Surrogate-model predictions for materials that may not exist:

| formula | method | remark | ΔE_f [eV per atom] |
|---|---|---|---|
| a-Zr0.69Hf0.21Si0.1O0.92N0.72 | ML-r2SCAN+rVV10 | a learned potential made the glass | -2.7 |
| a-Se72Sb16Mg12 | ML-r2SCAN+rVV10 | a learned potential made the glass | -0.3 |
| amorphous Al53Sr33Ba14 oxide | ML-r2SCAN+rVV10 | a learned potential made the glass | -3.2 |
| a-SiO2-GeO2-La2O3 (molar ratio 77.9:19.5:2.6) | ML-r2SCAN+rVV10 | a learned potential made the glass | -2.8 |
| amorphous Ti49La31Al20 oxide | ML-r2SCAN+rVV10 | a learned potential made the glass | -3.5 |
| amorphous Cu52Zr33Au9Si6 alloy | ML-r²SCAN | a learned potential made the glass | -0.2 |
| a-In2O3-Ga2O3-HfO2 (molar ratio 39:30.5:30.5) | ML-r2SCAN+rVV10 | a learned potential made the glass | -2.2 |
| a-MgO-GeO2 (molar ratio 81:19) | ML-r2SCAN+rVV10 | a learned potential made the glass | -2.6 |
| a-C51Si49 (2.601 g/cc) | ML-r2SCAN+rVV10 | a learned potential made the glass | 0.2 |
| a-Te43S23Si18In16 | ML-r2SCAN+rVV10 | a learned potential made the glass | -0.3 |
| a-Te35Ge33Se32 | ML-r2SCAN+rVV10 | a learned potential made the glass | -0.1 |
| amorphous Co59Zr41 oxide | ML-r2SCAN+rVV10 | a learned potential made the glass | -2.7 |
| amorphous In51Si34W15 oxide | ML-r2SCAN+rVV10 | a learned potential made the glass | -2.3 |
| amorphous Ga61Al39 oxide | ML-r2SCAN+rVV10 | a learned potential made the glass | -2.5 |
| amorphous Sb33Se33S34 | ML-r2SCAN+rVV10 | a learned potential made the glass | -0.1 |
| amorphous Si57Ti22La21 oxide | ML-r2SCAN+rVV10 | a learned potential made the glass | -3.2 |